Properties predicted by machine learning for possibly hypothetical materials.

When β-Al1.25In0.5Ga0.25O3/β-Al1.25Ga0.75O3 on β-Al0.25Ga1.75O3(010) is calculated with an ML model of a dielectric-dependent hybrid+SOC (remark: this method failed a lab check), the electron barrier from the first layer into the second is 1.0 eV. We ran an ML model of a dielectric-dependent hybrid+SOC on a β-Ga2O3/β-Al0.75In0.5Ga0.75O3 heterostructure on β-Al1.25Ga0.75O3(010) (remark: this method failed a lab check) and found that its electron barrier from the first layer into the second is -0.1 eV.